Properties predicted by machine learning for materials that may not exist (not simulated directly).

Compound & Method & Remark & Formation energy [eV/atom] \\
\hline
a-Co47Ni40Ta13 & ML-r²SCAN & a learned potential made the glass & 0.03 \\
a-Fe84W11Ta5 & ML-r²SCAN & a learned potential made the glass & 0.21 \\
melt-quenched amorphous 52Nb2O5·48Bi2O3 & ML-r2SCAN+rVV10 & a learned potential made the glass & -2.28 \\
a-Fe48Co23Al13B16 & ML-r²SCAN & a learned potential made the glass & -0.04 \\
melt-quenched amorphous 32.5B2O3·39.7SiO2·27.8ZnO & ML-r2SCAN+rVV10 & a learned potential made the glass & -2.50 \\
melt-quenched amorphous 60SrO·40HfO2 & ML-r2SCAN+rVV10 & a learned potential made the glass & -3.43 \\
melt-quenched amorphous Al0.38Hf0.33Si0.29O0.724N0.724 & ML-r2SCAN+rVV10 & a learned potential made the glass & -2.30 \\
melt-quenched amorphous Nb4Te39Se57 & ML-r2SCAN+rVV10 & a learned potential made the glass & 0.05 \\